Wherever a method is named below, the value is a machine-learned estimate of what it would give, not a calculation or measurement. Some random noise has been added.

Our estimated r2SCAN estimate of the bulk-to-interface transfer energy (dopant energy at the best interface site minus that in the semiconductor) for substitutional In on the Si site at the interface that Si(001) forms with VH2 (relaxed from COD 1538936) (remark: an idealized interface) is about -2.0 eV.
For a system consisting of substitutional P at the interface that SiGe(001) forms with amorphous Ca0.8Ge0.2O1.2 (remark: an idealized interface; a learned potential made the glass), the estimated r2SCAN best-site segregation energy (interface minus semiconductor interior) is -0.4 eV.
We consider one Hf atom in an interstitial position at an interface site in the Ta2Ni (relaxed from COD 1524530)/Si(111) stack (remark: an idealized interface), for which the estimated r2SCAN segregation energy per atom (most stable interface position minus a position inside the semiconductor) is -3.3 eV.
With exchange and correlation described by estimated r2SCAN, the interface segregation energy (referenced to the dopant inside the semiconductor, negative if the best interface site attracts it) for a single Hf interstitial at an interface site in the amorphous Al2Ti2O7/Si(001) stack (remark: an idealized interface; a learned potential made the glass) is -2.13 eV.
For a single vanadium interstitial at an interface site in the Er/Si(111) stack (remark: an idealized interface), we find the estimated r2SCAN interface segregation energy to be about -1.02 eV.
The estimated r2SCAN prediction for the segregation energy per dopant atom of the La/Si(001) interface with an interstitial Al atom (remark: an idealized interface) is -2.7 eV.
According to estimated r2SCAN, the dopant segregation energy (best interface site relative to the semiconductor interior, negative if the interface is preferred) for Mg on the Ge sublattice in the interfacial region of YSi/Ge(001) (remark: an idealized interface) equals -1.62 eV.
Estimated r2SCAN puts the interfacial segregation energy (energy at the preferred interface site, taking the semiconductor interior as zero) for a single vanadium interstitial at the amorphous ScTaO4/Si(001) interface (remark: an idealized interface; a learned potential made the glass) at -1.3 eV.
Next is substitutional P on the Si site at the amorphous ErLaO3/Si(001) interface (remark: an idealized interface; a learned potential made the glass), where estimated r2SCAN puts the solute segregation energy (energy with the dopant at its preferred interface site less that with it in the semiconductor) at about -1.02 eV.
